1. ZnLa₂Si₂SeO₇ [Iba2, orthorhombic]: ML-r²SCAN mean lattice thermal conductivity with one isotope of each element at 300 K by the Boltzmann equation in r2SCAN 1.47 W/(m K)
2. MgLi₂Ge₃ [Cmcm, orthorhombic]: ML-r²SCAN predicted band gap 0.00 eV
3. Ni(111)/ZnFe₂O₄(111) interface: ML-r2SCAN+rVV10 with HSE06 band edges (remark: this method failed a lab check) electron barrier 1.09 eV
4. TaCr2 on SiGe(001): ML-r²SCAN interface energy 0.88 J/m²
5. LiNa₂Cl₃ [P3̄m1, trigonal]: ML-r2SCAN+rVV10 shear modulus 18.4 GPa
6. non-crystalline Ge₁₅As₂₃Te₂₁Se₄₁: ML-r2SCAN+rVV10 (remark: a learned potential made the glass) Young's modulus 16.7 GPa
7. Sr2AgAu6Zn [C2/m]: ML-r²SCAN shear modulus 16.4 GPa
8. CuV₈N₃ [Cmmm, orthorhombic], (010) surface: ML-r²SCAN adsorption energy of CO by r2SCAN -2.86 eV
9. amorphous La50Si26Mg24 oxide: an ML model of a learned potential density 4.88 g/cm³
10. non-crystalline (Al₂O₃)₀.₃₄₂(ZnO)₀.₃₄₉(BaO)₀.₃₀₉: ML-r2SCAN+rVV10 (remark: a learned potential made the glass) density 4.22 g/cm³
11. amorphous Lu62Zr22Zn16 oxide: ML-r2SCAN+rVV10 (remark: a learned potential made the glass) formation energy -3.45 eV/atom
12. In₀.₃₇₅Ga₀.₆₂₅As₀.₇₅P₀.₂₅/In₀.₁₂₅Ga₀.₈₇₅P₀.₈₇₅Sb₀.₁₂₅ interface, strained to AlAs (001): ML-HSE06 + spin-orbit coupling (remark: this method failed a lab check) electron barrier from the first layer into the second 0.43 eV
13. non-crystalline La₀.₉₃Sr₀.₀₇O₁.₁₀₂N₀.₂₄₂: ML-r²SCAN (remark: a learned potential made the glass) formation energy -2.68 eV/atom
14. HfP₂Se₇ [C2/m, monoclinic]: ML-HSE06 predicted band gap 1.61 eV
15. interface between crystalline IrW and amorphous HfSiO₄, with 4.5 O/nm² at the interface: ML-r²SCAN (remark: a learned potential made the glass) unrelaxed work of separation 1.45 J/m²
16. Mn3MoN4 [I-42m], Ru on Mn's site: an ML model of the study of a defect (r2SCAN, against HSE06's band edges) (remark: further charges may be stable) defect's formation energy in mid-gap, under the growth that favours it 2.28 eV